Estimated by a model fitted to DFT

According to ML-r2SCAN+rVV10, a cubic Cu(111)/tetragonal HgCdTe2(001) [zincblende (100)] stack (remark: this method failed a lab check: work of separation) has a work of interfacial separation of 1.1 J/m².